## CaCd2Se2S (Cmc21)
ML-r2SCAN+rVV10 and HSE06 results
static dielectric constant: 8.0

## PtSnSe3 (C2/m)
ML-r2SCAN and r2SCAN+rVV10 results
static dielectric constant: 11.5

## Cs3B6H12Se4Br (P63mc)
ML-DFT-r2SCAN results
static dielectric constant: 5.65

## La3Er4Bi2BrO13 (Cm)
ML-DFT-r2SCAN results
static dielectric constant: 18.6